Neural-network predictions (not simulated directly).

With ML-r2SCAN+U shifted to the HSE06 gap, we obtain for CeB4O6(OH)2Cl (Cc) a V_d of 87. Calculations on Cs3IrH6 (Fm-3m) with ML-r2SCAN shifted to the HSE06 gap yield a V_d of 26.7. With ML-r2SCAN+rVV10 shifted to the HSE06 gap, we obtain for Cs3Bi2Ta3O12 (R-3m) a V_d of 27.0. Calculations on Rb2ThICl5 (I4mm) with ML-r2SCAN+rVV10 shifted to the HSE06 gap yield a V_d of 31.5. Calculations on Na6B7NO16 (P-1) with ML-r2SCAN shifted to the HSE06 gap yield a V_d of 54.4. Calculations on Ca2(SSe4)3 (P-1) with ML-r2SCAN shifted to the HSE06 gap yield a V_d of 5.66. Calculations on Sr5Rb2F12 (C2/m) with ML-r2SCAN shifted to the HSE06 gap yield a V_d of 103. Calculations on K2HfBr6 (P-31m) with ML-r2SCAN+rVV10 shifted to the HSE06 gap yield a V_d of 23.5.